{"compound": "orthorhombic YZrB4", "space_group": "Amm2", "method": "ML-DFT-r2SCAN", "average linear thermal expansion coefficient at 300 K [10⁻⁶/K]": 5.8}
{"compound": "triclinic WP4O13", "space_group": "P-1", "method": "ML-r2SCAN+rVV10, quasi-harmonic to first order", "αV/3 at 300 K (r2SCAN) [10⁻⁶/K]": 12.9}
{"compound": "tetragonal ZnAu2O4", "space_group": "I41/a", "method": "ML-DFT-r2SCAN", "average linear thermal expansion coefficient at 300 K [10⁻⁶/K]": 9.6}
{"compound": "Ho6Cu16Al7", "space_group": "Fm-3m", "method": "ML-r2SCAN, quasi-harmonic to first order", "αV/3 at 300 K (r2SCAN) [10⁻⁶/K]": 13.1}
{"compound": "SrSi2O5", "space_group": "Cmce", "method": "ML-DFT-r2SCAN", "average linear thermal expansion coefficient at 300 K [10⁻⁶/K]": 9.7}
{"compound": "monoclinic Rb2K2OsO4", "space_group": "C2/m", "method": "ML-r2SCAN, quasi-harmonic to first order", "αV/3 at 300 K (r2SCAN) [10⁻⁶/K]": 22.9}
{"compound": "rhombohedral Ba2La3Cd4Sb2P4", "space_group": "R3", "method": "ML-r2SCAN+rVV10", "average linear thermal expansion coefficient at 300 K [10⁻⁶/K]": 12.6}
{"compound": "rhombohedral Ca2Rh3Sb", "space_group": "R-3m", "method": "ML-r2SCAN+rVV10", "average linear thermal expansion coefficient at 300 K [10⁻⁶/K]": 11.4}
{"compound": "cubic Sc3C4", "space_group": "Pm-3m", "method": "ML-r2SCAN+rVV10, quasi-harmonic to first order", "αV/3 at 300 K (r2SCAN) [10⁻⁶/K]": 7.7}
{"compound": "Ir18O21N4", "space_group": "R32", "method": "ML-r2SCAN, quasi-harmonic to first order", "αV/3 at 300 K (r2SCAN) [10⁻⁶/K]": 4.3}
{"compound": "cubic Hf6SiB17As17", "space_group": "I-43m", "method": "ML-r2SCAN, quasi-harmonic to first order", "αV/3 at 300 K (r2SCAN) [10⁻⁶/K]": 6.1}
{"compound": "orthorhombic SrTmCuS3", "space_group": "Cmcm", "method": "ML-r2SCAN, quasi-harmonic to first order", "αV/3 at 300 K (r2SCAN) [10⁻⁶/K]": 14.6}
{"compound": "tetragonal Sc2Ni5Ga3", "space_group": "P4mm", "method": "ML-r2SCAN, quasi-harmonic to first order", "αV/3 at 300 K (r2SCAN) [10⁻⁶/K]": 13.3}
{"compound": "orthorhombic La2RuC4", "space_group": "Ibam", "method": "ML-r2SCAN, quasi-harmonic to first order", "αV/3 at 300 K (r2SCAN) [10⁻⁶/K]": 6.7}
{"compound": "monoclinic Ta3SnSbTe2S2", "space_group": "P2/m", "method": "ML-r2SCAN+rVV10, quasi-harmonic to first order", "αV/3 at 300 K (r2SCAN) [10⁻⁶/K]": 10.4}
{"compound": "monoclinic TlCrGeS3", "space_group": "P21/m", "method": "ML-r2SCAN+rVV10", "average linear thermal expansion coefficient at 300 K [10⁻⁶/K]": 15.1}
{"compound": "orthorhombic Y3WO7", "space_group": "C2221", "method": "ML-r2SCAN+U", "average linear thermal expansion coefficient at 300 K [10⁻⁶/K]": 6.0}
{"compound": "tetragonal HfTi2InB", "space_group": "P4/mmm", "method": "ML-r2SCAN, quasi-harmonic to first order", "αV/3 at 300 K (r2SCAN) [10⁻⁶/K]": 6.9}
{"compound": "triclinic zinc phosphide", "space_group": "P-1", "method": "ML-DFT-r2SCAN", "average linear thermal expansion coefficient at 300 K [10⁻⁶/K]": 13.8}
{"compound": "Sr2CoZrO6", "space_group": "Fm-3m", "method": "ML-DFT-r2SCAN", "average linear thermal expansion coefficient at 300 K [10⁻⁶/K]": 8.5}
{"compound": "trigonal InAl2", "space_group": "P-3m1", "method": "ML-r2SCAN, quasi-harmonic to first order", "αV/3 at 300 K (r2SCAN) [10⁻⁶/K]": 21.3}
{"compound": "orthorhombic Nd4O4S3", "space_group": "Amm2", "method": "ML-DFT-r2SCAN", "average linear thermal expansion coefficient at 300 K [10⁻⁶/K]": 9.0}
{"compound": "monoclinic LaZnNiFeO6", "space_group": "Cm", "method": "ML-r2SCAN+U", "average linear thermal expansion coefficient at 300 K [10⁻⁶/K]": 8.2}
{"compound": "tetragonal CaCu6Ge2", "space_group": "P4/mmm", "method": "ML-r2SCAN, quasi-harmonic to first order", "αV/3 at 300 K (r2SCAN) [10⁻⁶/K]": 17.2}
{"compound": "La4AuGa12", "space_group": "Im-3m", "method": "ML-r2SCAN, quasi-harmonic to first order", "αV/3 at 300 K (r2SCAN) [10⁻⁶/K]": 16.8}
{"compound": "monoclinic Y5HfSiB", "space_group": "Cm", "method": "ML-r2SCAN, quasi-harmonic to first order", "αV/3 at 300 K (r2SCAN) [10⁻⁶/K]": 8.8}
{"compound": "tetragonal Y4InSn2C2", "space_group": "I4/mcm", "method": "ML-DFT-r2SCAN", "average linear thermal expansion coefficient at 300 K [10⁻⁶/K]": 10.3}
{"compound": "orthorhombic NaLaRh2O6", "space_group": "Pmn21", "method": "ML-DFT-r2SCAN", "average linear thermal expansion coefficient at 300 K [10⁻⁶/K]": 8.6}
{"compound": "tetragonal Zr3SiO8", "space_group": "I-42m", "method": "ML-r2SCAN, quasi-harmonic to first order", "αV/3 at 300 K (r2SCAN) [10⁻⁶/K]": 6.4}
{"compound": "Na2LiLaSn2Bi3", "space_group": "P21/m", "method": "ML-r2SCAN, quasi-harmonic to first order", "αV/3 at 300 K (r2SCAN) [10⁻⁶/K]": 21.9}
{"compound": "cubic Ti3TaC4", "space_group": "Pm-3m", "method": "ML-DFT-r2SCAN", "average linear thermal expansion coefficient at 300 K [10⁻⁶/K]": 5.8}
{"compound": "triclinic Ba2Mn5As6O24", "space_group": "P-1", "method": "ML-DFT-r2SCAN", "average linear thermal expansion coefficient at 300 K [10⁻⁶/K]": 7.6}